Machine-learning estimates (not calculations)

Calculations on $\mathrm{Te_{As}}$ in K$_4$SnSi$_7$As$_{12}$ [C2/c, no. 15] with ML-r2SCAN+rVV10 with HSE06 band edges (remark: further charges may be stable) yield a (+/0) charge transition level above the VBM of 1.12 eV.

With ML-r2SCAN with HSE06 band edges, we obtain for Ca on Cd's site in CdZnS2 [Pna21] (remark: further charges may be stable) a (+/0) charge transition level above the VBM of 0.01 eV.

With ML-r2SCAN+rVV10 with HSE06 band edges, we obtain for $\mathrm{Pr_{Zn}}$ in ordered Cd$_{0.75}$Zn$_{0.25}$Te [P-43m, no. 215] (remark: further charges may be stable; 4f levels left out) a (+/0) charge transition level above the VBM of 1.70 eV.

Calculations on $\mathrm{S_{N}}$ in Ba$_2$VN$_3$ [C2/m, no. 12] with ML-HSE06 (remark: further charges may be stable) yield a (+/0) charge transition level above the VBM of 1.77 eV.

Calculations on $\mathrm{Be_{i}}$ in Be$_3$Ge$_2$O$_7$ [P2$_1$, no. 4] with ML-r2SCAN with HSE06 band edges (remark: further charges may be stable) yield a (+/0) charge transition level above the VBM of 4.02 eV.

Calculations on $\mathrm{v_{S}}$ in calcium sulphide (CaS) [Fm-3m, no. 225] with ML-HSE06 (remark: further charges may be stable) yield a (+/0) charge transition level above the VBM of 2.73 eV.

Calculations on $\mathrm{Li_{Sc}}$ in scandium tantalate (ScTaO$_4$) [C2/c, no. 15] with ML-r2SCAN with HSE06 band edges (remark: further charges may be stable) yield a (+/0) charge transition level above the VBM of 0.95 eV.

With ML-HSE06, we obtain for $\mathrm{S_{As}}$ in orthorhombic diarsenic pentoxide (remark: further charges may be stable) a (+/0) charge transition level above the VBM of 3.37 eV.

With ML-r2SCAN+rVV10 with HSE06 band edges, we obtain for $\mathrm{Y_{Ag}}$ in AgIn$_2$PSe$_2$ [I-4m2, no. 119] (remark: further charges may be stable) a (+/0) charge transition level above the VBM of 0.85 eV.

With ML-HSE06, we obtain for F on O's site in SrCaCu(PO4)2 [P-1] (remark: further charges may be stable) a (+/0) charge transition level above the VBM of 2.81 eV.

With ML-HSE06, we obtain for $\mathrm{P_{Zn}}$ in K$_4$ZnP$_2$S$_8$ [P-1, no. 2] (remark: further charges may be stable) a (+/0) charge transition level above the VBM of 1.87 eV.

Calculations on $\mathrm{F_{O}}$ in Sr$_2$In$_2$O$_5$ [C2/m, no. 12] with ML-r2SCAN with HSE06 band edges (remark: further charges may be stable) yield a (+/0) charge transition level above the VBM of 3.01 eV.